A fitted model's guesses for possibly hypothetical materials

Within ML-r²SCAN+rVV10, a-S<sub>60</sub>Ge<sub>33</sub>Se<sub>7</sub> (remark: a learned potential made the glass) is found to have a Young's modulus of 15.1 GPa.
The (111) surface of Rb4Bi2O5 (space group Cmcm) was studied in ML-r²SCAN+rVV10, where its surface energy equals 0.36 J/m².
monolayer BiOCl contacted by CoSi<sub>2</sub>(111) was studied in ML-r²SCAN+rVV10, where its unrelaxed work of separation equals 0.26 J/m².
Within ML-r2SCAN, a dilute solid solution of bismuth in palladium is found to have a heat of solution from its element of -0.96 eV.
a-Si<sub>0.05</sub>C<sub>0.85</sub>N<sub>0.03</sub>H<sub>0.07</sub> (mass density 3.075 g cm⁻³) was studied in ML-r²SCAN+rVV10 (remark: a learned potential made the glass), where its Young's modulus equals 601 GPa.
Mg<sub>8</sub>Si<sub>3</sub>Pd<sub>12</sub> (space group P-3m1, No. 164) was studied in ML-r2SCAN, where its predicted band gap equals 0.00 eV.
GaSb(001) covered by NbAu<sub>2</sub> was studied in ML-r2SCAN, where its interface energy equals 0.94 J/m².
Within ML-r²SCAN+rVV10, two-layer HfSTe (remark: this method failed a lab check) is found to have a work of separation of 0.289 J/m².
Within ML-r²SCAN+U, Ta<sub>9</sub>Zn<sub>9</sub>Fe<sub>7</sub>Mo<sub>6</sub>O<sub>48</sub> (space group P2<sub>1</sub>/c, No. 14) is found to have a hole mass of 20.5 m_e.
Within ML-r²SCAN+rVV10, monolayer Bi<sub>2</sub>Te<sub>3</sub> contacted by ZrSiS is found to have a unrelaxed work of separation of 0.31 J/m².
Within ML-r2SCAN, Cr<sub>2</sub>PN (space group Pmmn, No. 59) is found to have a plasma frequency of 1.67 eV.
NiSiSb(112) surface (space group P4/nmm, No. 129) was studied in ML-r2SCAN, where its work function equals 4.66 eV.
Within ML-r²SCAN+D4, the (001) surface of Ta2O5 (space group P4/n) is found to have a surface energy of 0.95 J/m².
Zr<sub>6</sub>CoGe(100) surface (space group Pm-3, No. 200) was studied in ML-RPBE, where its adsorption energy of OH by RPBE equals -2.07 eV.
Within ML-r2SCAN, HfThTa<sub>2</sub>SiC<sub>3</sub> (space group P4/mmm, No. 123) is found to have a formation energy of -0.68 eV per atom.
Within ML-r²SCAN+rVV10 with HSE06 band edges, a F-43m AlSb(110)/P-4m2 Si<sub>3</sub>Ge(210) [diamond structure (310)] junction is found to have a valence offset (film less substrate) of -0.32 eV.
Within ML-r2SCAN, Hg2Bi2PdI2O6 (space group P-1, no. 2) is found to have an electron effective mass of 0.72 electron masses.
AsVO<sub>5</sub>(110) surface (space group Cc, No. 9) was studied in ML-r2SCAN, where its surface energy equals 0.52 J/m².
a-MgO-SiO<sub>2</sub>-Al<sub>2</sub>O<sub>3</sub>-Ta<sub>2</sub>O<sub>5</sub> (molar ratio 63:26.5:6.1:4.4) was studied in ML-r2SCAN (remark: a learned potential made the glass), where its formation energy equals -2.95 eV/atom.
Within ML-r2SCAN, NaAlP2O7 (space group C2/c) is found to have a hole mass of 3.9 m_e.
LaScO3/KTaO3 on SrHfO3(001) was studied in an ML model of a dielectric-dependent hybrid+SOC (remark: this method failed a lab check), where its electron barrier from the first layer into the second equals -2.45 eV.
Within ML-HSE06+SOC, the AlAs<sub>1−x</sub>P<sub>x</sub> (x = 0.75)/Hg<sub>0.25</sub>Zn<sub>0.75</sub>S<sub>0.875</sub>Te<sub>0.125</sub> interface, strained to ZnS<sub>0.8125</sub>Te<sub>0.1875</sub> (001) (remark: this method failed a lab check) is found to have an electron barrier from the first layer into the second of -0.25 eV.
Within an ML model of a learned potential, a-Se<sub>45</sub>Ge<sub>31</sub>Si<sub>24</sub> is found to have a density of 3.91 g/cm³.
Within ML-r2SCAN, a neutral vacancy on the N sublattice (V<sub>N</sub>) in Li<sub>4</sub>MgN<sub>2</sub> (space group Immm, No. 71) (under nitrogen-rich conditions) is found to have a formation energy of 3.36 eV.